* Co₇₈Ti₄Si₁₈ glass (at.%): ML-r2SCAN meta-GGA (remark: a learned potential made the glass) energy of formation from the elements -0.09 eV atom⁻¹
* amorphous ZrO₂–HfO₂–BaO (47 mol% ZrO₂, 42 mol% HfO₂, 11 mol% BaO): ML-r2SCAN+rVV10 (remark: a learned potential made the glass) energy of formation from the elements -3.67 eV atom⁻¹
* amorphous Te45Al40Zr15 oxide: ML-r2SCAN+rVV10 (remark: a learned potential made the glass) energy of formation from the elements -2.24 eV atom⁻¹
* amorphous B₁₆P₆₆N₉H₉ (at.%, 2.891 g/cm3): ML-r2SCAN+rVV10 (remark: a learned potential made the glass) energy of formation from the elements 0.10 eV atom⁻¹
* amorphous Ge43Ca14S43: ML-r2SCAN+rVV10 (remark: a learned potential made the glass) energy of formation from the elements -0.53 eV atom⁻¹
* amorphous Y67Pb22La11 oxide: ML-r2SCAN+rVV10 (remark: a learned potential made the glass) energy of formation from the elements -3.28 eV atom⁻¹
* amorphous Hf76Y14W10 oxynitride with 50% N: ML-r2SCAN+rVV10 (remark: a learned potential made the glass) energy of formation from the elements -2.59 eV atom⁻¹
* amorphous Sb62Hf24Bi14 oxide: ML-r2SCAN+rVV10 (remark: a learned potential made the glass) energy of formation from the elements -1.99 eV atom⁻¹
* amorphous TiO₂–SrO–Al₂O₃ (48.1 mol% TiO₂, 44.9 mol% SrO, 7 mol% Al₂O₃): ML-r2SCAN+rVV10 (remark: a learned potential made the glass) energy of formation from the elements -3.35 eV atom⁻¹
* amorphous Zr30Sb62Se8: ML-r2SCAN+rVV10 (remark: a learned potential made the glass) energy of formation from the elements -0.39 eV atom⁻¹
* amorphous Ga₂₈Ge₃₀Te₁₄Se₂₈ (at.%): ML-r2SCAN+rVV10 (remark: a learned potential made the glass) energy of formation from the elements -0.23 eV atom⁻¹
* amorphous Nb₂O₅–Y₂O₃ (65 mol% Nb₂O₅, 35 mol% Y₂O₃): ML-r2SCAN+rVV10 (remark: a learned potential made the glass) energy of formation from the elements -3.21 eV atom⁻¹